None of the values below was calculated or measured; each is a machine-learned estimate of what the named method would yield. Some random noise has been added.

Method: surrogate r2SCAN; property: segregation energy (energy change on moving the dopant from inside the semiconductor to its most stable interface site); structure: an interface between amorphous TiO2 and Ge(001) containing one Ti atom in an interstitial position (remark: an idealized interface; a learned potential made the glass); value: -5.35 eV.
The table lists the surrogate r2SCAN segregation energy (final minus initial energy as the dopant leaves the semiconductor interior for the best interface site) for the Sc_i defect at the SiGe(001) face beneath a layer of ScGe (CrB type) (remark: an idealized interface) as about -1.54 eV.
Applied to the ScSi/Si(111) interface with Bi on the Si sublattice (remark: an idealized interface), surrogate r2SCAN gives the interfacial segregation energy (energy at the preferred interface site, taking the semiconductor interior as zero) as about -1.4 eV.
In the surrogate r2SCAN description of the F interstitial where Ti meets Si(110) (remark: an idealized interface), the segregation energy per atom (most stable interface position minus a position inside the semiconductor) is -1.26 eV.
Question: For the B_i defect at the interface of SiGe(001) with an overlayer of amorphous Y2O3 (remark: an idealized interface; a learned potential made the glass), what is the segregation energy (best interface site versus semiconductor bulk, negative values favour pile-up) in surrogate r2SCAN? Answer: about -1.68 eV.
In surrogate r2SCAN, the solute segregation energy (energy with the dopant at its preferred interface site less that with it in the semiconductor) associated with the Al_Si substitutional defect at the boundary between Si(111) and a film of Al (remark: an idealized interface) is about -1.2 eV.
The surrogate r2SCAN prediction for the segregation energy per dopant atom of the Nb_i defect at the buried interface of V-covered SiGe(110) (remark: an idealized interface) is -2.4 eV.
Method: surrogate r2SCAN; property: dopant segregation energy (best interface site relative to the semiconductor interior, negative if the interface is preferred); structure: interstitial Li in the interfacial region of ErSi/Ge(001) (remark: an idealized interface); value: -0.2 eV.
Estimated interfacial segregation energy for the B_Si substitutional defect at the boundary between SiGe(110) and a film of Ni (remark: an idealized interface) (surrogate r2SCAN): about -1.2 eV.
The surrogate r2SCAN value of the interfacial dopant segregation energy for substitutional Al on the Ge site at the amorphous Lu2O3/Ge(001) interface (remark: an idealized interface; a learned potential made the glass) is -2.48 eV.
The surrogate r2SCAN value of the interface segregation energy for NiGe (MnP type) on Si(111) with one Fe atom in an interstitial position at the interface (remark: an idealized interface) is -2.3 eV.
The surrogate r2SCAN data give the interface segregation energy (referenced to the dopant inside the semiconductor, negative if the best interface site attracts it) for the Nb_i defect placed at the Er-on-Si(110) interface (remark: an idealized interface) as about -2.6 eV.
Surrogate r2SCAN segregation energy per atom (most stable interface position minus a position inside the semiconductor) for an interface between Sr5Ge3 and Si(110) containing a single Ni interstitial (remark: an idealized interface): -1.31 eV.
In the surrogate r2SCAN description of a substitutional Mg atom in the interfacial region of TiAl2 (relaxed from COD 1528043)/Si(111) (remark: an idealized interface), the segregation energy (dopant energy at the best interface site minus that inside the semiconductor) is -4.12 eV.
